{"formula": "LuAl2Sb3", "sg": "Cc", "xc": "ML-HSE", "predicted VBM–CBM gap [eV]": 1.1}
{"formula": "Cs3PS4", "sg": "Pnma, #62", "case": "P diffusing interstitially, ion charge: 1, path: the easiest", "xc": "ML-HSE06 on a learned potential's paths", "migration energy [eV]": 0.6}
{"formula": "La–Si–O–N glass (23.4 at.% La, 17.7 at.% Si, 36 at.% O and 23 at.% N)", "xc": "ML-r²SCAN", "remark": "a learned potential made the glass", "predicted bandgap with tail states [eV]": 2.9}
{"formula": "fcc zinc", "case": "dilute Ni impurity", "xc": "ML-r²SCAN", "heat of solution ΔH_sol from the pure element [eV]": -0.3}